Ba2VO3 (No. 36) was studied in ML-r2SCAN meta-GGA, where its estimated E_gap equals 0.46 eV.